Estimates, from a fitted model

Columns: ML-estimated lattice constant a [Å]; ML-estimated shear modulus [GPa]; ML-estimated volume per atom [Å³]; ML-estimated hardness [GPa]; ML-estimated Young's modulus [GPa]
Bi<sub>4</sub>Pb<sub>1.41</sub>Si<sub>1.59</sub>O<sub>12</sub> [I-43d] = 10.4 38.5 14.97 4.93 95
Ir<sub>2</sub>Sn<sub>2</sub>Ti [I4/mmm] = 6.8 63 18.31 6.7 169
Sr2MnGaO2.7F3.3 [P4/mmm] = 4.29 50.0 13.30 5.2 125
VC<sub>0.9</sub>N<sub>0.1</sub> [Fm-3m] = 5.21 186 9.36 27.1 435
Sc4Cl6O [P63mc] = 9.3 21.0 20.8 2.89 55
Ag<sub>1.4</sub>Na<sub>0.6</sub>F [P-3m1] = 3.81 18.2 15.62 1.00 49.0
Ni<sub>16</sub>Zr<sub>3</sub>Er<sub>5</sub>P<sub>12</sub> [P-62m] = 8.9 79 13.62 8.4 208
Ti<sub>4.95</sub>Ca<sub>0.05</sub>CSb<sub>3</sub> [P6<sub>3</sub>/mcm] = 8.2 68 17.00 6.3 172
B4CBr6O [R3m] = 10.7 5.9 25.8 2.07 15.0
Rb<sub>2.76</sub>Cs<sub>0.24</sub>GaF<sub>6</sub> [I4<sub>1</sub>/a] = 9.5 13.6 18.78 1.58 35.2
SnPtY<sub>4</sub> [F-43m] = 10.3 31.1 26.7 3.79 84
ZnPd<sub>0.9</sub>Fe<sub>0.1</sub> [Pm-3m] = 3.63 53 14.12 3.97 146
Sb3InFeS7 [P63] = 8.1 19.1 22.8 1.66 47.0
Ga<sub>12</sub>PdGd<sub>4</sub> [Im-3m] = 8.8 51 18.89 4.37 130
NdSnRh2 [Fm-3m] = 6.4 47.3 18.89 4.79 127
Ni2InSbS6 [R3] = 6.3 26.3 19.63 2.66 67
Mn<sub>29</sub>Nd<sub>3</sub>Si<sub>4</sub>B<sub>10</sub> [P4/nmm] = 8.2 99 11.82 11.5 235
Zr<sub>8</sub>Ir<sub>3</sub> [R-3] = 9.3 29.7 20.5 5.4 85
Mo<sub>0.17</sub>Pd<sub>0.83</sub> [Fm-3m] = 5.41 70 14.64 2.67 201
Hf<sub>5</sub>Ga<sub>2.04</sub>Sn<sub>0.96</sub> [P6<sub>3</sub>/mcm] = 8.3 65 20.2 6.0 166
Ir<sub>13</sub>Sr [Fm-3c] = 8.6 157 15.40 5.7 396
Pt0.8Ru0.2 [Fm-3m] = 4.22 92 14.76 1.08 247
Zn<sub>0.5</sub>Fe<sub>0.5</sub>S [P6<sub>3</sub>mc] = 3.91 28.0 19.27 2.40 76
PtLiGe [P-6m2] = 4.72 29.1 15.06 4.36 80